formula; space group; system; method; formation energy of a pair of neighbouring anti-site defects [eV]
V4Hg2S9O3; Pbcn, No. 60; Hg–V antisite pair, charge: 0; ML-r2SCAN; 2.15
BiGe2; Pnma, No. 62; Bi–Ge antisite pair, charge: 0; ML-r2SCAN; 0.46